Properties predicted by machine learning

[ML-r2SCAN with HSE06 band edges] Ba2ZnGe2O7 (P-421m), point defect Fe_Zn (remark: further charges may be stable): donor level (+1/0) above Ev = 3.35 eV
[ML-HSE06 hybrid DFT] Sn3HfO8 (Immm), point defect Sn_i (remark: further charges may be stable): donor level (+1/0) above Ev = 3.39 eV